Rough figures, taken from calculations and perturbed at random

Formula & Space group & Case & Theory & Remark & Result \\
\hline
2H-tungsten diselenide & #194 & H in an interstitial position complexed with H in an interstitial position (Hᵢ–Hᵢ) & approximate HSE06 hybrid DFT & - & pair binding energy (Fermi level at the valence band maximum, isolated defects minus complex) -0.21 eV \\
alpha-quartz silica & #154 & Hf substitutional on Si complexed with an Al substitutional on Si (Hf_Si–Al_Si) & approximate HSE06 hybrid DFT & - & pair binding energy (Al_Si⁰ + Hf_Si⁰ → (Al_Si–Hf_Si)⁰, isolated defects minus complex) 0.26 eV \\
baddeleyite-type hafnium oxide & - & Cu in an interstitial position complexed with a Si substitutional on Hf (Cuᵢ–Si_Hf) & approximate HSE06 hybrid DFT & some electrons of Si_Hf(-2) may be the host's own & pair binding energy (Si_Hf²⁻ + Cuᵢ⁺ → (Si_Hf–Cuᵢ)⁻, isolated defects minus complex) 2.26 eV \\
HfZrO4 & Pc & Mg on Hf's site next to W on Hf's site, an ordered alloy & approximate HSE06 hybrid DFT & - & pair binding energy (Mg_Hf²⁻ + W_Hf⁺ → (Mg_Hf–W_Hf)⁻, isolated defects minus complex) 0.85 eV \\
2H-molybdenum disulfide & - & O substitutional on S complexed with a F substitutional on S (O_S–F_S) & approximate HSE06 hybrid DFT & - & pair binding energy (Fermi level at the valence band maximum, isolated defects minus complex) 0.11 eV \\
silicon-I & - & Cu in an interstitial position complexed with substitutional Ge (Cuᵢ–Ge_Si) & approximate HSE06 hybrid DFT & - & pair binding energy (Ge_Si⁰ + Cuᵢ⁺ → (Ge_Si–Cuᵢ)⁺, isolated defects minus complex) 0.34 eV \\
theta-alumina & #12 & Al vacancy complexed with a N substitutional on O (V_Al–N_O) & approximate HSE06 hybrid DFT & N_O–v_Al(+2) can rearrange into a lower defect; N_O–v_Al can rearrange into a lower defect; the host may rearrange around v_Al(+1) & pair binding energy (N_O⁺ + V_Al⁺ → (N_O–V_Al)²⁺, isolated defects minus complex) 5.33 eV \\
diamond-cubic germanium & #227 & substitutional Sb complexed with substitutional Sb (Sb_Ge–Sb_Ge) & approximate HSE06 hybrid DFT & - & pair binding energy (Sb_Ge⁺ + Sb_Ge⁺ → (Sb_Ge–Sb_Ge)²⁺, isolated defects minus complex) -0.93 eV \\
ceria (CeO2) & Fm-3m & Sc on Ce's site next to a vacancy of O & approximate HSE06 hybrid DFT & - & pair binding energy (Sc_Ce⁰ + V_O²⁺ → (Sc_Ce–V_O)²⁺, isolated defects minus complex) 0.74 eV \\
IGZO & #10 & O vacancy complexed with a Sn substitutional on Ga (V_O–Sn_Ga), atomically ordered alloy & approximate HSE06 hybrid DFT & - & pair binding energy (Fermi level in the middle of the gap, isolated defects minus complex) -0.73 eV \\
α-gallium nitride & - & Fe substitutional on Ga complexed with a Cd substitutional on Ga (Fe_Ga–Cd_Ga) & approximate HSE06 hybrid DFT & - & pair binding energy (Cd_Ga⁺ + Fe_Ga⁰ → (Cd_Ga–Fe_Ga)⁺, isolated defects minus complex) 0.85 eV \\
β-Ga2O3 & C2/m & Hf on Ga's site next to Zr on Ga's site & approximate HSE06 hybrid DFT & - & pair binding energy (Hf_Ga⁺ + Zr_Ga⁺ → (Hf_Ga–Zr_Ga)²⁺, isolated defects minus complex) -0.12 eV \\
h-boron nitride & #194 & O substitutional on N complexed with a Mg substitutional on B (O_N–Mg_B) & approximate HSE06 hybrid DFT & - & pair binding energy (neutral pair from neutral constituents, isolated defects minus complex) 5.99 eV \\
C & Fd-3m & Ge on C's site next to S on C's site & approximate HSE06 hybrid DFT & - & pair binding energy (neutral pair from neutral constituents, isolated defects minus complex) -0.52 eV \\
wurtzite aluminum nitride & - & Mg substitutional on Al complexed with a Be substitutional on Al (Mg_Al–Be_Al) & approximate HSE06 hybrid DFT & - & pair binding energy (Be_Al⁰ + Mg_Al⁻ → (Be_Al–Mg_Al)⁻, isolated defects minus complex) 0.92 eV \\
cubic yttrium oxide & - & Ca substitutional on Y complexed with a Ca substitutional on Y (Ca_Y–Ca_Y) & approximate HSE06 hybrid DFT & - & pair binding energy (Ca_Y⁻ + Ca_Y⁻ → (Ca_Y–Ca_Y)²⁻, isolated defects minus complex) 0.15 eV \\